# A fitted model's guesses for real and hypothetical materials

ML-r²SCAN, quasi-harmonic to first order run on Na2SnIr2S6 (space group C2/m) finished: r2SCAN-calculated average linear thermal expansivity at room temperature = 13.3 ×10⁻⁶ K⁻¹
ML-r²SCAN+rVV10, quasi-harmonic to first order run on Cu2S4SrTh (space group C222) finished: r2SCAN-calculated average linear thermal expansivity at room temperature = 13.6 ×10⁻⁶ K⁻¹
ML-r²SCAN, quasi-harmonic to first order run on CrSi (space group P4/nmm) finished: r2SCAN-calculated average linear thermal expansivity at room temperature = 8.0 ×10⁻⁶ K⁻¹
ML-r²SCAN, quasi-harmonic to first order run on C3Ti2Zr (space group P-3m1) finished: r2SCAN-calculated average linear thermal expansivity at room temperature = 6.4 ×10⁻⁶ K⁻¹
ML-DFT-r2SCAN run on Ag9Ti2Zr (space group R-3m) finished: orientation-averaged linear expansion coefficient α(300 K) = 16.3 ×10⁻⁶ K⁻¹
ML-r²SCAN, quasi-harmonic to first order run on Be2ZnN2 (space group I4/mmm) finished: r2SCAN-calculated average linear thermal expansivity at room temperature = 6.8 ×10⁻⁶ K⁻¹
ML-r²SCAN, quasi-harmonic to first order run on CoGe (space group P63/mmc) finished: r2SCAN-calculated average linear thermal expansivity at room temperature = 11.2 ×10⁻⁶ K⁻¹
ML-DFT-r2SCAN run on N3SrZr2 (space group P-3m1) finished: orientation-averaged linear expansion coefficient α(300 K) = 8.6 ×10⁻⁶ K⁻¹